# Approximate values from a learned model for real and hypothetical materials

ML-r²SCAN gives monoclinic AsF₆Li₃ [C2/c, monoclinic] an effective mass (holes) of 7.2 m₀. ML-r2SCAN+rVV10 predicts that Hf₂₇C₇₃ glass (at.%, 2.924 g/cm3) (remark: a learned potential made the glass) has a modulus of elasticity of 379 GPa. ML-r²SCAN gives orthorhombic S₃SrTh [Pnma, orthorhombic] an ε_s of 18.5. ML-r2SCAN on a learned potential's paths predicts that lanthanum vacancy diffusion in cubic La₂O₃ (lanthanum sesquioxide) [Ia3̄, cubic] (ion charge: 3, path: the easiest) has a diffusion barrier of 2.15 eV. ML-r²SCAN predicts that the (110) facet of orthorhombic As₈MgSi₄Zn₃ [P222₁, orthorhombic] has an ionization energy of 5.30 eV. ML-r2SCAN+U predicts that triclinic Cs₃Mo₄O₁₆P₃ [P1, triclinic] has an E_form of -2.32 eV per atom. ML-r2SCAN on a learned potential's paths predicts that Pt migration by the vacancy mechanism in NiPt4 [I4/m] (path: the easiest) has a diffusion barrier of 1.19 eV. ML-r²SCAN gives a PdAs₂/c-BN(110) Schottky junction an interfacial energy γ of 3.92 J m⁻².